Estimated by a model fitted to DFT

CaTe(100) on an AlTaO4(001) substrate by ML-estimated r2SCAN+rVV10 => ideal work of separation 0.9 J m⁻²
Zr3AlN(001) on a CsF(100) substrate by ML-estimated r2SCAN+rVV10 (remark: this method failed a lab check: work of separation) => ideal work of separation 0.7 J m⁻²
Cu3Au(111) on a Tm(0001) substrate by ML-estimated r2SCAN+rVV10 => ideal work of separation 3.3 J m⁻²
NbB(001) on a Nb3B2(110) substrate by ML-estimated r2SCAN+rVV10 => ideal work of separation 5.7 J m⁻²
cubic CdS(111)A on a SbI3(01-12) substrate by ML-estimated r2SCAN+rVV10 => ideal work of separation 0.6 J m⁻²
Al-terminated 312 MAX-structured Ti3AlC2(0001)–Fe(110) interface by ML-estimated r2SCAN+rVV10 (remark: this method has passed no lab check, and failed one on pairs that react) => ideal work of separation 3.8 J m⁻²
CuS2(110) on a FeAl6(001) substrate by ML-estimated r2SCAN+rVV10 => ideal work of separation 2.9 J m⁻²
fluorite-structured NiSi2(111)–Ga(010) interface by ML-estimated r2SCAN+rVV10 (remark: this method has passed no lab check, and failed one on pairs that react) => ideal work of separation 2 J m⁻²
LuIr2(100) on a ZrN(100) substrate by ML-estimated r2SCAN+rVV10 => ideal work of separation 2.9 J m⁻²
Th(100) on a WN(0001) substrate by ML-estimated r2SCAN+rVV10 => ideal work of separation 5.2 J m⁻²
I4/mmm NbGa3(101) on Im-3m Ir3Ge7(110) by ML-estimated r2SCAN+rVV10 => ideal work of separation 2.7 J m⁻²
PrPt2(100) on a Rh(100) substrate by ML-estimated r2SCAN+rVV10 => ideal work of separation 4.2 J m⁻²
Immm V3B4(110) on P-3m1 MgI2(0001) by ML-estimated r2SCAN+rVV10 (remark: this method failed a lab check: work of separation) => ideal work of separation 0.3 J m⁻²
Pn-3m SiC2N4(110) on Fm-3m HfO2(111) by ML-estimated r2SCAN+rVV10 => ideal work of separation 0.4 J m⁻²
Ni(111) on a KGa3(112) substrate by ML-estimated r2SCAN+rVV10 (remark: this method failed a lab check: work of separation) => ideal work of separation 2.5 J m⁻²
Immm CsO(011) on Pna21 ZnSiN2(100) by ML-estimated r2SCAN+rVV10 => ideal work of separation 0.5 J m⁻²
I41md NbP(101) on Fm-3m Al(111) by ML-estimated r2SCAN+rVV10 => ideal work of separation 2.5 J m⁻²
ZrIr3(111) on a ScRh3(111) substrate by ML-estimated r2SCAN+rVV10 => ideal work of separation 5.3 J m⁻²
Cu6Sn5(100) on a PdCoO2(0001) substrate by ML-estimated r2SCAN+rVV10 => ideal work of separation 3.7 J m⁻²
cubic C(111) on a RuAs2(101) substrate by ML-estimated r2SCAN+rVV10 => ideal work of separation 3.9 J m⁻²
V(100) on a Xe(111) substrate by ML-estimated r2SCAN+rVV10 (remark: this method failed a lab check: work of separation) => ideal work of separation 0.2 J m⁻²
Cu(100) on a MgAl2Se4(0001) substrate by ML-estimated r2SCAN+rVV10 (remark: this method failed a lab check: work of separation) => ideal work of separation 0.6 J m⁻²
PdTe(10-10) on a NdCd(100) substrate by ML-estimated r2SCAN+rVV10 => ideal work of separation 2.6 J m⁻²
CoGa(110) on a Ba3MgNb2O9(10-12) substrate by ML-estimated r2SCAN+rVV10 (remark: this method failed a lab check: work of separation) => ideal work of separation 1.1 J m⁻²
Si-terminated 312 MAX-structured Ti3SiC2(0001)–Ni(001) interface by ML-estimated r2SCAN+rVV10 (remark: this method has passed no lab check, and failed one on pairs that react) => ideal work of separation 5.1 J m⁻²
HfRu(110) on a LaRhO3(100) substrate by ML-estimated r2SCAN+rVV10 (remark: this method failed a lab check: work of separation) => ideal work of separation 4.5 J m⁻²
R-3m Y2C(10-14) on Cmcm YSi(001) by ML-estimated r2SCAN+rVV10 => ideal work of separation 1.5 J m⁻²
YbIn(111) on a Nb(110) substrate by ML-estimated r2SCAN+rVV10 => ideal work of separation 2.6 J m⁻²
CeO2(111) on a Mg2Si(111) substrate by ML-estimated r2SCAN+rVV10 => ideal work of separation 1.2 J m⁻²
V3Ge(110) on a V3Sb(110) substrate by ML-estimated r2SCAN+rVV10 => ideal work of separation 6.5 J m⁻²
SrHg(111) on a RuB2(110) substrate by ML-estimated r2SCAN+rVV10 => ideal work of separation 2 J m⁻²
Ti(10-10) on a CsN3(110) substrate by ML-estimated r2SCAN+rVV10 (remark: this method failed a lab check: work of separation) => ideal work of separation 0.8 J m⁻²